Surrogate-model predictions

At the ML-r²SCAN+rVV10 level, Pm-3m Ni3Si(111) on P-31c Ti3O(0001) shows a work of separation of 5.33 J/m². At the ML-r²SCAN+rVV10 level, Cu3Au(111)/molybdite-structured MoO3(100) (remark: this method failed a lab check: a work of adhesion's change between two substrates) shows a work of separation of 0.83 J/m². According to ML-r²SCAN+rVV10, Ce(001)/CrB-structured VB(111) (remark: this method has passed no lab check, and failed one on pairs that react) has a work of separation of 3.33 J/m². At the ML-r²SCAN+rVV10 level, Ca(001)/tugarinovite-structured MoO2(100) (remark: this method has passed no lab check, and failed one on pairs that react) shows a work of separation of 2.44 J/m². At the ML-r²SCAN+rVV10 level, cubic HfO2(110) with a cubic Rb2PbCl6(110) overlayer shows a work of separation of 0.43 J/m². According to ML-r²SCAN+rVV10, orthorhombic LaGaO3(100) with a monoclinic Pd5B2(100) overlayer (remark: this method failed a lab check: work of separation) has a work of separation of 1.28 J/m². According to ML-r²SCAN+rVV10, orthorhombic BaCu2Se2(001) with a ZrSi2-type HfGe2(001) overlayer (remark: this method failed a lab check: work of separation) has a work of separation of 1.84 J/m². At the ML-r²SCAN+rVV10 level, rhombohedral KDyS2(10-14) with a stannite Cu2CdGeTe4(110) overlayer shows a work of separation of 0.51 J/m². At the ML-r²SCAN+rVV10 level, trigonal HfTe2(0001) with a cubic LaB6(111) overlayer shows a work of separation of 0.52 J/m². According to ML-r²SCAN+rVV10, Pd(001)/N-terminated TaN(11−21) (ε-TaN type) (remark: this method has passed no lab check, and failed one on pairs that react) has a work of separation of 3.31 J/m². At the ML-r²SCAN+rVV10 level, β′-TaRu(101) with an orthorhombic Zr3AlN(001) overlayer shows a work of separation of 3.74 J/m². At the ML-r²SCAN+rVV10 level, rhombohedral GeSb2Te4(0001) with a cubic CdF2(111) overlayer shows a work of separation of 0.3 J/m².